Calculated results with some random noise added

approximate r2SCAN run on ordered Si0.5Ge0.5 (F-43m), carbon hopping between interstitial positions, ordered zinc-blende, q=0 finished: 3D migration barrier = 0.87 eV
approximate r2SCAN run on CaF2 (Fm-3m), calcium-vacancy-assisted migration of calcium-site gallium, fluorite-type, q=-1 finished: 3D migration barrier = 1.76 eV
approximate r2SCAN run on O2Ti (I41/amd), oxygen-vacancy-assisted migration of oxygen-site fluorine, anatase, q=+3 (remark: The guest and the vacancy have formal charges of one sign, so they may repel, and be kept together only by the definition; The lowest form's or the saddle's largest moves, in the smaller cell and then in HSE06, add up to over 0.8 Å, so HSE06's value is less sure) finished: 3D migration barrier = 1.29 eV
approximate HSE06 run on InP, boron hopping between interstitial positions, q=+1 finished: 3D migration barrier = 0.76 eV
approximate r2SCAN run on HfO2 (P21/c), hydrogen hopping between interstitial positions, monoclinic, q=-1 (remark: The r2SCAN search in the smaller supercell gave a path whose top lies 0.5 eV above this path's highest saddle in that same cell) finished: migration energy for two-dimensional diffusion in the (1 0 0) plane = 1.76 eV
approximate HSE06 run on Se2W (P63/mmc), bromine hopping between interstitial positions, bulk 2H, q=+1 finished: migration energy for two-dimensional diffusion in the (0 0 1) plane = 0.44 eV
approximate r2SCAN run on Au, boron hopping between interstitial positions finished: 3D migration barrier = 0.71 eV
approximate r2SCAN run on Pt (Fm-3m), B migration by the interstitial mechanism, fcc finished: 3D migration barrier = 1.52 eV
approximate HSE06 run on FOY (R-3m), yttrium-vacancy-assisted migration of yttrium-site calcium, rhombohedral, q=-4 (remark: The guest and the vacancy have formal charges of one sign, so they may repel, and be kept together only by the definition) finished: migration energy for two-dimensional diffusion in the (0 0 1) plane = 3.44 eV
approximate r2SCAN run on O4SiZr (I41/amd), lanthanum hopping between interstitial positions, zircon-type, q=+3 (remark: In r2SCAN a form with the displaced host atom further from the guest, or the host further rearranged, lies up to 0.2 eV below the lowest compact form) finished: [0 0 1] migration barrier = 2.13 eV
approximate r2SCAN run on Rh (Fm-3m), Zn migration by the vacancy mechanism, fcc, on Rh's site, paired with a vacancy of Rh finished: 3D migration barrier = 1.83 eV
approximate r2SCAN run on Al5O12Y3 (Ia-3d), nickel hopping between interstitial positions, garnet, q=+2, unpaired electrons: 2 finished: 3D migration barrier = 0.87 eV
approximate r2SCAN run on GeO2 (P3121), hafnium hopping between interstitial positions, α-quartz, q=+4 finished: [0 0 1] migration barrier = 1.89 eV
approximate r2SCAN run on ZrO2 (P42/nmc), Zn migration by the interstitial mechanism, tetragonal, charge 0 (remark: The r2SCAN search in the smaller supercell gave a path whose top lies 0.3 eV above this path's highest saddle in that same cell; With this defect the whole of the smaller supercell can distort from the tetragonal structure, and fall in r2SCAN by 1.5 eV; The lowest form's or the saddle's largest moves, in the smaller cell and then in HSE06, add up to over 0.8 Å, so HSE06's value is less sure) finished: migration energy for two-dimensional diffusion in the (0 0 1) plane = 1.48 eV
approximate HSE06 run on SiC (P63mc), B migration by the vacancy mechanism, 4H, on C's site, paired with a vacancy of C, charge +1 finished: migration energy for two-dimensional diffusion in the (0 0 1) plane = 5.01 eV
approximate r2SCAN run on AlN (P63mc), In migration by the vacancy mechanism, wurtzite, on Al's site, paired with a vacancy of Al, charge -3 finished: migration energy for two-dimensional diffusion in the (0 0 1) plane = 2.39 eV
approximate HSE06 run on F3Y (Pnma), zirconium hopping between interstitial positions, orthorhombic, q=+2, unpaired electrons: 2 (remark: If the spin changes on the way, to 0 unpaired electrons, the barrier in r2SCAN could be as low as 1.15 eV, or lower if opposite spins part; If the spin changes on the way, to 0 unpaired electrons, the barrier in HSE06 could be as low as 1.09 eV, or lower if opposite spins part) finished: [0 1 0] migration barrier = 1.54 eV
approximate HSE06 run on C (Fd-3m), chromium hopping between interstitial positions, diamond-cubic, q=0 (remark: At the highest saddle the closed shell isn't the lowest electronic state) finished: 3D migration barrier = 2.65 eV
approximate r2SCAN run on Ga2O3 (C2/m), gold hopping between interstitial positions, β-phase, q=+1 finished: [0 1 0] migration barrier = 0.8 eV
approximate HSE06 run on O3SrTi (I4/mcm), tin hopping between interstitial positions, tetragonal, q=+4 finished: 3D migration barrier = 1.96 eV
approximate r2SCAN run on Al2O3 (R-3c), aluminum-vacancy-assisted migration of aluminum-site iron, corundum, q=-3, unpaired electrons: 5 (remark: 1 of the search's elastic bands or relaxations gave no result, which could hide a lower path) finished: 3D migration barrier = 2.25 eV
approximate HSE06 run on LaAlO3 (R-3c), Ru migration by the interstitial mechanism, rhombohedral, charge +1, unpaired electrons: 1 finished: 3D migration barrier = 2 eV